Estimates, from a fitted model

Columns: ML-estimated elastic stiffness constant C13 [GPa]; ML-estimated linear thermal expansion coefficient [10⁻⁶/K]; ML-estimated volume per atom [Å³]
Bi₃Li: 33 24.4 28
CaMn₂: 26 17.5 19.8
F₂: 2.7 44.1 15.2
P0.96As0.04: 22 10.4 20
Mn2.5Sn1.5: 27 17.3 17.6
YBi₂Au₂: 58 13.9 25
Sr4LiNb3O12: 73 11.9 12.9
CuSr(HfO3)2: 100 7.4 12.3
Zr₁.₉₄Hf₀.₀₆O₀.₈₆ [#162]: 100 9.0 16.5
Mg₀.₈₃Cu₀.₁₇O₂H₂: 23 14.9 8.1
CoAsS₄: 27 14.3 19.3
P0.1Sb0.9: 27 12.9 29
TiCd₂O₄: 110 10.2 12.4
Mo5P0.02Si2.98: 140 8.0 14.2
LaBiO3: 42 12.4 16.5
AlCuF₅: 45 14.7 11.3
Nb₅PB₂: 150 7.6 13.8
Ge0.99Si0.01O2: 69 6.7 11.6
KNaB2SeO7: 26 25.9 12.6
CaNi(CO₃)₂: 71 13.3 10.4
Ti₀.₉₆Mn₀.₀₄B₁.₉₇: 100 7.2 8.6
Cu₂SiO₄: 80 9.2 10.6
NdCo2Al2: 66 10.9 16.7
Al₀.₄₅NY₀.₅₅: 110 6.9 13.1
AsMg: 30 13.4 22
Ta₀.₇Nb₀.₃Ni₁.₉₇: 150 9.2 13.1